Calculated results with some random noise added

monoclinic HfO2 (space group P21/c), nitrogen on the oxygen site beside a F_O substitution / approximate HSE06 / +3/0 thermodynamic level (from VBM): 1.25 eV